Learned estimates of DFT results for real and hypothetical materials.

Y6Ti3MoRu3 (space group Pmn21) | ML-DFT (r2SCAN) | bulk modulus B: 81 GPa
Al2O3(0001) (corundum type) covered by Tl(0001) | ML-r2SCAN+rVV10 with HSE06 band edges | Schottky barrier to the conduction band: 4.79 eV
Ca2WO5 (space group C2/m) | ML-DFT (r2SCAN) | high-frequency dielectric constant: 3.14
As2Te2S (space group R-3m), (0001) surface | ML-r2SCAN+D4 | E_vac − E_VBM: 5.04 eV